| crystal | theory | remark | Young's modulus E [GPa] |
|---|---|---|---|
| amorphous In68Sn22Ga10 oxide | ML-r²SCAN+rVV10 | a learned potential made the glass | 113 |
| melt-quenched amorphous SrMgSnOx (Sr:Mg:Sn = 84:11:5) | ML-r²SCAN+rVV10 | a learned potential made the glass | 58 |
| melt-quenched amorphous Mg-Si-O-N (cation ratio Mg:Si = 62:38, N/(N+O) = 0.41) | ML-r²SCAN+rVV10 | a learned potential made the glass | 143 |
| melt-quenched amorphous Al–Ge–B (11 at.% Al, 45 at.% Ge and 44 at.% B) | ML-r2SCAN meta-GGA | a learned potential made the glass; the modulus is about 15% above a fully relaxed glass's | 118 |